# Neural-network predictions for materials that may not exist (not calculations)

ML-DFT-r2SCAN run on ZnSnNb2O8 (space group No. 15) finished: atomisation energy per atom including spin-orbit effects = 5.78 eV/atom